Values estimated by a neural network for possibly hypothetical materials (not simulated directly):

- Zr0.69Hf0.31O0.898N0.735 glass: ML-r2SCAN meta-GGA (remark: a learned potential made the glass) static dielectric constant 28.0
- Ge3O2S3 [No. 139], O vacancy hopping, ion charge: -2, path: the easiest: ML-r2SCAN+rVV10 on a learned potential's paths diffusion barrier 0.81 eV